Estimates, from a fitted model

Columns: ML-estimated point of fusion [K]; ML-estimated bulk modulus [GPa]; ML-estimated enthalpy of formation ΔH_f [eV/atom]; ML-estimated Debye temperature [K]; ML-estimated thermal conductivity [W m⁻¹ K⁻¹]
Pb₀.₇₁Cd₀.₂₉F₂ (Fm3̄m): 1000 64 -2.3 231 0.88
Fe₂Ge₂Se₇: 1000 32 -0.36 207 2.92
RbZnCl3: 600 16 -1.8 174 0.72
Fe₀.₈₂₃Ni₀.₂Sb: 1300 100 -0.13 310 6.5
Y3PS3: 2100 68 -2.2 344 2.69
Er31Mn20: 1200 55 -0.09 197 2.03
SrMoS₄: 1300 38 -1.1 235 2.11
HgLi2Se4Sn (Pc): 970 34 -0.75 191 1.30
Co₉Si: 1500 190 -0.13 459 29.1
In₃TaO₇: 2000 180 -2.3 424 2.61
Rb₉La₃ICl₂₁: 860 15 -2.2 157 0.54
Rb₃Sb₂F₉: 730 18 -2.7 195 0.84
Ce₂Os₂In: 1600 110 -0.40 199 3.63
Na₃In₁₃S₂₁: 1200 61 -0.8 247 1.80
VSiRh (Pnma): 2000 210 -0.71 507 9.6
Nd₂MoO₆: 1900 110 -3.1 367 2.45
LuNbO₁₄Ta₄: 1900 180 -3.2 398 1.84
ordered Al₀.₅In₀.₅Br₃: 470 10 -1.2 118 0.75
La₂Zr₃Si₅ (Ibam): 2100 110 -0.9 415 10.7
K2Hg3S4: 970 26 -0.68 155 0.61
Se0.94Te0.06Cl4: 360 10 -0.43 148 0.80
H₄S₁₈Si₃Zn₁₀: 1200 49 -0.8 315 1.93
NiCl₃: 650 25 -0.8 244 2.63
La₂Ge (Pnma): 1700 49 -0.72 211 2.44
DyLi₂: 700 21 0.02 196 18.9
YZnSb: 1700 66 -0.8 296 13.0
KY2SF5: 1500 66 -3.7 369 2.68
H₂Se: 300 7.9 -0.06 166 4.19
ZnBiSbTe: 860 39 -0.24 168 1.30
Rb3ErBr6: 1000 13 -2.1 128 0.68
Ga₂PdSe₅: 1100 32 -0.60 207 3.17
Y₅Ag₂In₄: 1400 65 -0.54 233 11.2